Rough figures, taken from calculations and perturbed at random.

This section concerns Sb in place of Ge or Si at the interface of Si on Si0.75Ge0.25(001) (0.83×10¹⁴ per cm²) (remark: the alloy is an ordered stand-in), whose segregation energy E_seg from the Si0.75Ge0.25 interior in approximate r²SCAN is 0.01 eV.
If you need the segregation energy E_seg from the GaAs interior for O as an interstitial at the interface of GaAs on Ge(110) (1.46×10¹⁴ per cm²), approximate HSE06 gives about -0.75 eV.
Within the approximate r²SCAN approximation, the segregation energy E_seg from the In0.25Ga0.75N interior for In0.25Ga0.75N on (0001) GaN with As substitution for N at the interface (incorporated dose: 2.85x10^14 at/cm2) takes the value -0.16 eV.
For interstitial oxygen at the interface of Si0.75Ge0.25 grown on (001)-oriented silicon (incorporated dose: 0.84x10^14 at/cm2) (remark: the alloy is an ordered stand-in; a nearly equal site gives another shift), we find the approximate r²SCAN segregation energy E_seg from the Si0.75Ge0.25 interior to be 0.03 eV.
The predicted segregation energy relative to bulk germanium for interstitial bromine at the interface of GaAs grown on (110)-oriented germanium (incorporated dose: 1.46x10^14 at/cm2) (remark: another sort of site lies lower), using approximate HSE06, is -0.36 eV.
The approximate r²SCAN data give the segregation energy relative to bulk germanium for S in place of Ge or Si at the interface of Ge on Si(110) (0.8×10¹⁴ per cm²) as about 0.0 eV.
Turning to substitutional Sn on the Ga or In site at the In0.25Ga0.75As/GaAs(001) heterointerface (incorporated dose: 1.56x10^14 at/cm2), the approximate HSE06 segregation energy E_seg from the GaAs interior amounts to -0.06 eV.
Approximate r²SCAN | substitutional Be on the Al or In site at the In0.5Al0.5As/InP(001) heterointerface (incorporated dose: 1.43x10^14 at/cm2) | segregation energy E_seg from the In0.5Al0.5As interior | about -0.10 eV
Modelling the Si/Si0.75Ge0.25(001) heterostructure with B replacing an interfacial Ge or Si atom (incorporated dose: 1.66x10^14 at/cm2) (remark: the alloy is an ordered stand-in) with approximate r²SCAN, one finds that the segregation energy E_seg from the Si0.75Ge0.25 interior is about 0.03 eV.
